Estimated by a model fitted to DFT

Ni2In3(10-10) on TbHg(100); ML-predicted r²SCAN+rVV10; work of separation (WoS): 2.92 J m⁻²